C2Fe5NiW2 (Cmmm), V_C[0] defect, C-rich conditions / ML-DFT-r2SCAN / ΔE_f: 0.47 eV
S8SiTh3 (I-42m) / ML-DFT-r2SCAN / ε(0): 18.7
AlCFe2Y (Cmcm) / ML-DFT-r2SCAN / Drude plasma frequency: 2.32 eV
Al3AuHo3Pt2 (P-62m) / ML-DFT-r2SCAN / bulk elastic modulus: 116 GPa
AuGaLaY (C2/m) / ML-r2SCAN+rVV10 / predicted energy band gap: 0.00 eV
monolayer ZrSe2 on Zr(0001) / ML-r2SCAN+rVV10 with HSE06 band edges (remark: this method failed a lab check) / φ_Bn: 0.32 eV
CaO5Ru2 (Pnma) / ML-DFT-r2SCAN / modulus of elasticity in shear: 67 GPa
GaAl3N4 (P-4m2) / ML-DFT-r2SCAN / modulus of elasticity in shear: 128 GPa
Co2In6N3Sr (P-6c2) / ML-DFT-r2SCAN (remark: without LO-TO splitting) / maximum zone-center phonon frequency (no LO-TO splitting): 620 1/cm
LaAl0.75Sc0.25O3/KNb0.25Sb0.75O3 heterojunction, strained to SrTiO3 (001) / an ML model of a dielectric-dependent hybrid + spin-orbit coupling (remark: this method failed a lab check) / E_c(second layer) - E_c(first layer): -3.10 eV
single-layer antimonene in contact with Zn (10-10) / ML-r2SCAN+rVV10 / unrelaxed work of separation W_sep: 0.43 J/m²
TaTe2 (P-3m1), (10-11) facet / ML-RPBE / RPBE adsorption energy of OH: 0.04 eV
GeAsSe (001) [Pnna] on ZnS (100) [F-43m] / ML-r2SCAN+rVV10 (remark: this method failed a lab check) / work of interfacial separation: 0.39 J/m²
Ta in the W matrix (T = 450 K) / ML-DFT-r2SCAN / free energy change per solute atom on segregation from the bulk to grain boundaries: -0.25 eV
Ba3Ni on amorphous ZrO2 / ML-DFT-r2SCAN (remark: a learned potential made the glass; this method failed a lab check) / eWF: 3.53 eV
AgAlSe2 (I-42d), In_Al defect / ML-r2SCAN with HSE06 band edges (remark: further charges may be stable) / (0/-1) level relative to the valence band maximum: 2.54 eV